C₁₁H₁₆ClS₅O₂ (#9) / ML-HSE / estimated VBM–CBM gap 2.45 eV